Machine-learning estimates, not calculations

- monoclinic HfO$_{2}$, Cu$_{Hf}$–Mo$_{Hf}$ center: ML-HSE pair binding energy (positive = bound) for E$_{F}$ = E$_{v}$ + E$_{g}$/2 1.25 eV